Machine-learning estimates for materials that may not exist (not calculations).

Calculations on orthorhombic Co12 Ga2 Ir4 Zn3 (Pmc21) with ML-r2SCAN yield a formation enthalpy of -0.06 eV per atom.
With ML-r2SCAN+rVV10, we obtain for Al(111) on Ta-ended Ta2N(10−11) (ε-Fe2N structure) (remark: this method failed a lab check) an interfacial cleavage energy of 3.80 J m⁻².
With an ML model of the study of a defect (r2SCAN, against HSE06's band edges), we obtain for a Ti atom occupying a Si lattice site in tetragonal Ag1 Cu1 Hg1 Se4 Si1 (I-4) (remark: further charges may be stable) a defect formation energy E_f (E_F at midgap, most favorable chemical potentials) of 0.56 eV.
With ML-r2SCAN, we obtain for the (20-21) facet of hexagonal Be3 Fe1 (P63/mmc) a work function of 4.89 eV.
Calculations on monoclinic Al3 Ba3 Ga1 (C2/m) with ML-r2SCAN yield an estimated electronic band gap of 0.00 eV.
Calculations on tetragonal Mn1 Rb2 Si1 Te4 (I-42m) with ML-r2SCAN+rVV10 (remark: without LO-TO splitting) yield a highest-frequency Γ mode without LO–TO splitting of 355 cm⁻¹.
With ML-r2SCAN, we obtain for monoclinic Na1 O4 Rb1 S1 (P21) a formation enthalpy of -2.02 eV per atom.
Calculations on the 4H-SiC(0001)/LaCu2 interface with ML-r2SCAN with HSE06 band edges (remark: this method failed a lab check) yield an electron barrier height of 1.24 eV.